In place of calculations or measurements, all entries below give a machine-learned model's estimate of what the named method would yield. Some random noise has been added.

Based on estimated r2SCAN, the segregation energy (dopant energy at the best interface site minus that inside the semiconductor) for an interstitial Ta atom where Sc2Pt meets Si(001) (remark: an idealized interface) is estimated at -2.4 eV.
Going by estimated HSE06, the pairwise binding energy for the 1NN complex of S occupying one Ge site with the In-on-Ge substitution in SiGe, ordered as zinc blende (the real alloy is random) (remark: all defects neutral) should be 1.4 eV.
At the estimated r2SCAN level, the bulk-to-interface segregation energy for the Mo_i defect at the interface between Li (bcc) and Ge(111) (remark: an idealized interface) is -1.6 eV.
What does estimated r2SCAN give for the bulk-to-interface segregation energy of an interstitial Nb atom at an interface site in the Y2Au/Ge(001) stack (remark: an idealized interface)? -2.22 eV.
In estimated r2SCAN, the relaxed work of separation associated with the La(111)/rock salt-type TiN(001) boundary decorated with 10.1 Cr atoms per square nanometre (remark: not checked against measurements) is 2.40 J/m2.
For La substituting for Ga and the F_Sb substitutional defect side by side in GaSb (F-43m), we find the estimated HSE06 pairing energy (isolated neutral defects minus neutral pair, positive if bound) to be 3.0 eV.
Estimated HSE06 binding energy (cost of moving the two defects far apart, all species neutral) for Zn at an interstitial site and Pd on the Ti sublattice in adjacent positions in the anatase TiO2 lattice: about 3.6 eV.
Checked the estimated r2SCAN energy of segregation (dopant at the optimal interface site minus dopant in the semiconductor) for interstitial Au at the interface between Pd and Si(110) (remark: an idealized interface) and got about -3.43 eV.
For the neutral complex binding energy of rutile TiO2 with interstitial Al sitting right next to one Li atom in an interstitial position, estimated HSE06 yields -0.03 eV.
Note that the estimated HSE06 neutral-pair binding energy (positive when the pair is more stable than its separate neutral parts) for one Sc atom in an interstitial position immediately neighbouring a single Na interstitial in SiGe (F-43m) is 0.73 eV.
Property: bulk-to-interface segregation energy; system: the Sc_i defect at the boundary between Si(110) and a film of YGe (remark: an idealized interface); estimated r2SCAN value: about -2.2 eV.
Property: neutral-pair binding energy; system: a single Ni atom replacing Ge with a single Si vacancy as its nearest neighbour in SiGe (F-43m); estimated HSE06 value: 1.7 eV.
